Machine-learning estimates, not calculations

compound  theory  remark  work of separation [J/m²]
ThN(100)/ThRh<sub>3</sub>(100) junction  ML-predicted r²SCAN+rVV10  -  3.86
I4/m Zr5Te4(100) on I4/mmm HfH2(112)  ML-predicted r²SCAN+rVV10  -  0.85
FeRh(110)/NiFe<sub>2</sub>O<sub>4</sub>(100) [spinel (110)] junction  ML-predicted r²SCAN+rVV10  this method failed a lab check: work of separation  1.96
P6/mmm YSi2(10-10) on I-42d CuGaSe2(110)  ML-predicted r²SCAN+rVV10  this method failed a lab check: work of separation  0.69